{"compound": "Fe4Pa3LaO12", "space_group": "Im-3", "method": "ML-r2SCAN+U and HSE06", "intensity of the strongest IR band [km/mol]": 5954}
{"compound": "AgNO3", "space_group": "R3m", "method": "ML-DFT (r2SCAN)", "DOS effective mass md* of the conduction band [m0]": 1.65}